Hf3Zr2Pt2 (space group C2/m) was studied in ML-r²SCAN, where its transverse wave speed c_T equals 1.9 km/s.

Within ML-r²SCAN, Ca2Zn4SnSi3 (space group P4mm) is found to have an interband imaginary permittivity ε″ at 3 eV of 25.

Within ML-r²SCAN, Mg2Co3B6 (space group Cmmm) is found to have an energy of the lowest plasmon mode of 20 eV.

Cd6TeSe5 (space group C2/m) was studied in ML-r2SCAN+rVV10, where its bulk modulus B equals 67 GPa.

Interstitial H in SrAl2O4 (space group P21/c) (in the growth that favours it most) was studied in ML-r2SCAN with HSE06 band edges (remark: further charges may be stable), where its defect formation energy ΔH_D,q (q = -1, E_F = E_V) equals 6.4 eV.

Ti8Zn2Ir5Rh5 (space group P4/mmm) was studied in ML-r²SCAN, where its minimum Drude plasma frequency over polarization directions equals 2.0 eV.

Within ML-r2SCAN+U, Cs2KMn3F12 (space group C2/c) (at 300 K) is found to have a lattice thermal conductivity (k_L) of 0.8 W/mK.

ScCo3Ni9 (space group C2/m) was studied in ML-r²SCAN, where its root-mean-square Fermi velocity equals 2.7 ×10⁵ m/s.

the Ba2OTe(001) (P4/nmm)/carbon(100) (Fd-3m) heterointerface was studied in ML-r2SCAN+rVV10 with HSE06 band edges, where its conduction band offset E_c(Ba2OTe) − E_c(C) equals -2.6 eV.

P63/mmc SrAgP(10-14) on P63mc CdSe(10-10) was studied in ML-r2SCAN+rVV10, where its interfacial dipole shift equals -1.3 eV.

Within ML-r²SCAN, Hf6Mg4ScIn (space group Pmm2) is found to have an average interband ε₂ between 800 and 2500 nm of 40.

Within ML-r²SCAN, Sc4Ta2GaCo2Cu6Pd (space group Amm2) is found to have an average interband ε₂ between 800 and 2500 nm of 41.

Sc6MgRu5 (space group Immm) was studied in ML-r²SCAN, where its spectral position of the reflectivity minimum equals 454 nm.

Within ML-r²SCAN, TiScFe2 (space group Pmma) is found to have a minimum Drude plasma frequency over polarization directions of 3.6 eV.

CuBa31O32 (space group Pm-3m) was studied in ML-r²SCAN, where its band gap pressure coefficient equals -18 meV/GPa.

K4BiSbO6 (space group C2) was studied in ML-HSE06, where its estimated smallest direct band-gap energy E_g,dir equals 3.7 eV.